"TiNiW₀.₀₀₇Ru₀.₀₂₁O₃","ML-estimated band gap","2.32 electron volts"
"tetragonal EuLuP₂O₈ (I4₁/amd)","ML-estimated band gap","3.80 electron volts"
"HgAg2SnS4","ML-estimated band gap","1.25 electron volts"
"CaV2SeO8","ML-estimated band gap","2.91 electron volts"
"CaNiTeO","ML-estimated band gap","1.74 electron volts"
"tetragonal CoFe(PbO₃)₂ (P4mm)","ML-estimated band gap","2.48 electron volts"
"K₂As₈Se₃","ML-estimated band gap","1.53 electron volts"
"Pb₀.₉₉Cd₀.₀₁Te","ML-estimated band gap","0.40 electron volts"
"trigonal CoBi₄Se₄O₃ (P3̄m1)","ML-estimated band gap","0.57 electron volts"
"Ge₀.₉Si₀.₁S","ML-estimated band gap","2.25 electron volts"
"Na₈Mg₂Ag₃As₅","ML-estimated band gap","1.05 electron volts"